Within ML-r2SCAN+rVV10, a film of AlF₃ (101̄4) on K₃AuO (110) (remark: this method failed a lab check) is found to have a work per unit area to separate the interface into two free surfaces of 0.67 J m⁻².